Estimates for ideal, clean interfaces

Q: What does ML-estimated r2SCAN+rVV10 give for a film of InOF(011) on ZrGeO₄(112)?
A: The interfacial work of separation is 1.75 J m⁻².

Q: What does ML-estimated r2SCAN+rVV10 give for a film of FeNi₃(110) on Zn₂SnO₄(010) [spinel (110)] (remark: this method failed a lab check: work of separation)?
A: The interfacial work of separation is 2.69 J m⁻².

Task: estimate the ML-estimated r2SCAN+rVV10 result for P-6m2 WC(10-10) on P63/mmc Zr2InN(0001).
Answer: interfacial work of separation 5.57 J m⁻²

Task: estimate the ML-estimated r2SCAN+rVV10 result for a film of InI(111) on Na₂O(111).
Answer: interfacial work of separation 0.45 J m⁻²